Estimated by a model fitted to DFT

wurtzite aluminum nitride in No. 186, Si_Al-Mn_Al pair by surrogate HSE06 hybrid DFT (remark: shallow levels aren't counted) → charge-state transition level (3+/2+) referenced to the VBM 0.03 eV
ordered ferroelectric HZO in No. 7, As interstitial migration, charge state +1 by ML-predicted HSE06 hybrid DFT → migration barrier 1.28 eV